Approximate values: calculated results with some random noise added.

The table lists the approximate r2SCAN (VASP, relaxed) electron SBH shift for Sb substituting for Si in plane 3 (site 1, 4 Si neighbors) at the a-Ti0.50Si0.50/Si interface, sample 7 as about -0.40 eV.
For a system consisting of Ga in a void on the film side of the a-Ti0.50(Si,Ge)0.50/Si0.5Ge0.5 interface (sample 11, site 1, coordinated by 1 Ti, 3 Ge and 1 Si), the approximate r2SCAN (VASP, relaxed) impurity segregation energy from the bulk is -0.07 eV.
Method: approximate r2SCAN with HSE06 band edges; property: n-type Schottky barrier; structure: the W2B/AlGaN2(000-1) interface (remark: this method failed its lab check); value: about 1.63 eV.
Result for diffusion of the W_Rh-V_Rh complex in Rh, approximate r²SCAN level, formation energy of a vacancy: 1.76 eV.
The approximate HSE06 substitutional impurity energy in the bulk of the germanium, referenced to the principal interfacial site for sulfur replacing germanium or silicon at the interface between the Ge layer and the Si0.25Ge0.75(001) substrate (areal density 1.59 × 10¹⁴ cm⁻²) (remark: the alloy is an ordered stand-in) is about 0.15 eV.
Modelling the ZrIr3/InAlAs2(001) interface (remark: this method failed its lab check) with approximate r2SCAN with HSE06 band edges, one finds that the n-type Schottky barrier is 0.59 eV.
For reference, the approximate r2SCAN+rVV10 with HSE06 band edges p-type Schottky barrier for the Pm-3m LaPd3(100)/R-3m AgInO2(01-12) interface (remark: this method failed a lab check: a barrier's change between two metals on one substrate) is about 1.68 eV.
